1. ScTlLi2Br6 (space group R-3, #148): ML-r2SCAN+rVV10 electron effective mass along [001] 3 m_e
2. VY2S5 (space group P213, #198): ML-r²SCAN crystallographic density Dx 3.7 g/cm^3
3. Ag2MoO4 (space group Fd-3m): ML-r2SCAN+U+rVV10 maximum local moment m_max 0.7 Bohr magnetons
4. SnCd2SiP4 (space group I-4, #82): ML-HSE n 3.1
5. BaAgAs (space group P-6m2): ML-r2SCAN+rVV10 and r2SCAN largest piezoelectric shear constant d 2.3 pC/N
6. Cu4Tl2K6HBr11 (space group C2/c, #15): ML-r2SCAN+rVV10 shifted to the HSE06 gap long-wavelength Δn 0.04
7. Al2Ag2Te3S (space group C2, #5), substitutional Si impurity at the Al site: ML-r2SCAN+rVV10 with HSE06 band edges (remark: further charges may be stable) donor ionization energy (+1/0) 0.6 eV
8. Sn5In4Mg (space group P4/mmm, #123): ML-r²SCAN vibrational Helmholtz energy A_vib at 100 K 2 meV per atom
9. Sn2Fr2O3 (space group Pnma, #62): ML-r2SCAN+rVV10 shifted to the HSE06 gap νd 12
10. NiPrSi2 (space group Cmcm, #63): ML-r²SCAN A^U 0.23
11. Ru7Si8 (space group R3, #146): ML-r²SCAN net magnetic moment μ 0.00 μ_B/atom
12. Nb2FeB2 (space group Immm): ML-r²SCAN smallest principal value of unscreened ħω_p 3.7 eV
13. In2BeAgTe2Se2 (space group C2, #5), at 300 K: ML-r2SCAN+rVV10 median phonon group velocity (heat-carrying modes) 1.5 km s⁻¹
14. Y3SiSn2 (space group Immm, #71): ML-r²SCAN elastic constant C44 29 GPa
15. P63/mmc Mg(10-10) covered by P4132 Ta3Al2C(110): ML-r2SCAN+rVV10 contact potential difference (CPD) 0.6 eV
16. bismuth antimonate (space group I41/amd, #141), at 300 K: ML-r²SCAN percentage of κ_lat carried by phonon coherences 19
17. In4Ca3Co2 (space group C2/m, #12): ML-r²SCAN V/N 24 A^3/atom
18. Al3LiCs2F12 (space group R-3m, #166): ML-HSE predicted minimum vertical band gap in the presence of SOC 9.1 eV
19. Fe5N (space group C2/c, #15): ML-r²SCAN volume-specific absorption cross-section σ_abs/V of a small sphere in H₂O (700–1350 nm) 5.1 μm²/μm³
20. nickel difluoride (space group Pbcn, #60): ML-HSE n 1.57
21. Ga8O18Al4 (space group Cm, #8): ML-r²SCAN predicted slope of the minimum direct gap vs. ln(V/V0) -8.2 eV
22. Zn6InGa6 (space group Immm): ML-r²SCAN real part of the dielectric constant at a wavelength of 633 nm -47
23. C11H12ClGeO4 (space group P-1, #2): ML-r2SCAN + spin-orbit coupling k-linear conduction-band spin-splitting coefficient 0.000 eV Å
24. Sn2Sr3P4 (space group C2/c, #15): ML-r2SCAN + spin-orbit coupling spin splitting ΔEVB 0.0 meV